Calculated results with some random noise added

approximate HSE06 gives a single La atom replacing Hf next to C at a site normally held by O in polar orthorhombic HfO2 a thermodynamic charge transition level (0/-1) from the valence band of 3.09 eV.
approximate HSE06 gives Y on Al's site next to Zn on Al's site in wurtzite AlN a E_C − ε(0/-1) of 4.26 eV.
approximate HSE06 predicts that Au interstitial in charge state +3 in anatase TiO2 has a migration enthalpy (in all three dimensions) of 2.28 eV.
approximate HSE06 predicts that the 1NN complex of one N atom in an interstitial position with the C_Ga substitutional defect in wurtzite GaN has a binding energy (positive if they attract) (C_Ga(+1) + N_i(+1) → C_Ga–N_i(+2)) of 1.38 eV.
approximate HSE06 predicts that C occupying one S site in the first coordination shell of an empty S lattice site in 2H-WS2 has a neutral binding energy of 1.67 eV.
approximate HSE06 gives Zn_int in charge state +2 in litharge-type SnO a kinetic barrier to long-range diffusion (within the (0 0 1) plane) of 0.62 eV.
approximate HSE06 predicts that Si on In's site next to Ti on In's site in bixbyite In2O3 [Ia-3] has a charge-neutral pair binding energy of -0.2 eV.
approximate r2SCAN predicts that vacancy-mediated In_Ta (V_Ta partner) in bcc Ta has an energy barrier for diffusion (excluding formation) (in all three dimensions) of 1.42 eV.
approximate HSE06 predicts that a complex of Ga on the Zn site and Li replacing a Zn atom in crystalline InGaZnO4, with Ga and Zn ordered in rows has a binding energy associated with Ga_Zn(+1) + Li_Zn(0) → Ga_Zn–Li_Zn(+1) of -0.21 eV.
approximate HSE06 gives the Y_La-H_i pair in hexagonal La2O3 a neutral-state association energy of 0.34 eV.
approximate HSE06 gives the 1NN complex of a single Mg atom replacing Cu with the V_Cu defect in cuprite Cu2O a binding energy of the complex formed via Mg_Cu(+1) + v_Cu(-1) → Mg_Cu–v_Cu(0) of 2.05 eV.
approximate HSE06 gives a single H interstitial as a nearest neighbour of substitutional La on the Zr site in Hf0.5Zr0.5O2 in hafnia's polar orthorhombic form, with Hf and Zr in alternate (001) planes a reaction energy gain for La_Zr(-1) + H_i(-1) → La_Zr–H_i(-2) of 0.23 eV.
approximate r2SCAN predicts that Cu(Ti) diffusing via V(Ti) in TiC [Fm-3m] (rock-salt) (remark: The search reached its limit of time before it had tried every likely hop, so a lower path is likelier than usual; The C atoms round a vacancy of Ti can bond to each other in many ways, of which a search meets only some) has an energy barrier for diffusion (excluding formation) (in all three dimensions) of 4.87 eV.
approximate HSE06 predicts that a vanadium-for-Si substitution next to a vacancy on the C sublattice in 4H-silicon carbide [P6<sub>3</sub>mc, no. 186] has a binding energy E<sub>b</sub> (neutral defects, positive = bound) of 2.5 eV.
approximate r2SCAN gives the N_O–V_O complex in the +1 charge state in Y3Al5O12 (garnet) a migration energy (in all three dimensions) of 1.2 eV.
approximate r2SCAN gives substitutional Co on the Ni sublattice diffusing with a Ni vacancy in NiSi2 (fluorite-type) (remark: The final single points moved r2SCAN's barrier by +0.30 eV, so it depends on the k-points, or on which electronic state a run finds; In r2SCAN the search met a form with two or more host atoms on other elements' sites, 2.0 eV under the path's top; The r2SCAN search in 96 sites also met a path whose top is at only about 3.0 eV) a migration enthalpy (in all three dimensions) of 4.01 eV.
approximate HSE06 predicts that B on C's site next to O on C's site in diamond has a binding energy evaluated at the conduction band's bottom of 0.51 eV.
approximate HSE06 predicts that a complex of H at an interstitial site and one N atom in place of a host O atom at nearest-neighbour separation in B4 ZnO has a transition level for +1/0 relative to the VBM of 0.38 eV.
approximate HSE06 gives Ge at a Zr site next to Nb at a Zr site in monoclinic ZrO2 [P21/c] a binding energy of the neutral pair of -0.09 eV.
approximate r2SCAN gives mobile interstitial H carrying total charge +1 in SnO2 [P42/mnm] (rutile) a rate-limiting migration barrier (along [0 0 1]) of 0.58 eV.
approximate HSE06 predicts that the 1NN complex of one Si atom in place of a host Al atom with a vacant O site in θ-Al2O3 (remark: Si_Al–v_O(-4) can rearrange into a lower defect; some electrons of Si_Al–v_O(-4) may be the host's own; Si_Al–v_O(-4) may not be converged) has an energy of the -1/-4 transition above the valence band top of 6.48 eV.
approximate r2SCAN predicts that Ag in interstitial configuration in charge state +1 in hafnon, HfSiO4 has a kinetic barrier to long-range diffusion (along [0 0 1]) of 0.23 eV.
approximate HSE06 gives the P_Si-V_Si pair in diamond cubic Si [Fd-3m] a transition level above valence band (0/-1) of 1.02 eV.
approximate HSE06 gives C on S's site next to Se on S's site in 2H-MoS2 [P63/mmc] (remark: C_S–Se_S(-1) has its parts in two layers) a reaction energy gain for C_S(-1) + Se_S(0) → C_S–Se_S(-1) of 0.02 eV.
approximate HSE06 gives an empty B lattice site as a nearest neighbour of an empty N lattice site in bulk hexagonal BN (remark: v_B can rearrange into a lower defect) a binding energy, neutral complex from neutral partners of 6.54 eV.
approximate r2SCAN predicts that gallium hopping via vacancies in GeO2 [P42/mnm] (rutile, on Ge's site, paired with a vacancy of Ge, charge -5) (remark: The guest and the vacancy have formal charges of one sign, so they may repel, and be kept together only by the definition) has a kinetic barrier to long-range diffusion (along [1 -1 0]) of 2.68 eV.
approximate HSE06 gives the nearest-neighbour pair of substitutional F on the O site and Ca at a site normally held by La in rhombohedral LaAlO3 a complex binding energy, Ca_La(-1) + F_O(+1) → Ca_La–F_O(0) of 0.65 eV.
approximate r2SCAN predicts that Re(Ni) diffusing via V(Ni) in fcc Ni has a hopping barrier for long-range diffusion (in all three dimensions) of 1.52 eV.
approximate HSE06 predicts that the 1NN complex of a single Sn atom replacing Ga with one C atom in place of a host O atom in beta-Ga2O3 [C2/m] has a thermodynamic +1/-1 level above the valence band of 3.7 eV.
approximate r2SCAN predicts that Ge_Au with a neighbouring V_Au in fcc Au has a migration enthalpy (in all three dimensions) of 0.2 eV.
approximate HSE06 gives the S_Ge-O_i complex in germanium a +2/+1 charge-state transition energy above the VBM of -0.11 eV.
approximate HSE06 gives a Sn_Ga substitution next to an As vacancy in zinc-blende GaAs (remark: Sn_Ga–v_As can rearrange into a lower defect; v_As can rearrange into a lower defect) a binding energy (positive if they attract) (between neutral defects) of 1.44 eV.